Surrogate-model predictions

Al2O3 in C2/m, Li migration by the vacancy mechanism, θ-phase, on Al's site, paired with a vacancy of Al, charge -5 by ML-estimated r2SCAN -> migration barrier 2.21 eV
4H-carborundum in P6_3mc, V_C-mediated Mo_C diffusion, 2- charge state by ML-estimated r2SCAN -> migration barrier 4.35 eV
anatase titanium(IV) oxide in I4_1/amd, V_O-mediated F_O diffusion, 3+ charge state by estimated r2SCAN -> migration barrier 1.25 eV
monoclinic hafnium(IV) oxide in P2_1/c, interstitial vanadium diffusion, 5+ charge state by ML-HSE06 -> migration barrier 2.18 eV
bixbyite diindium trioxide in Ia-3, interstitial Se (Se_i) diffusion, neutral charge state by surrogate r2SCAN -> migration barrier 1.22 eV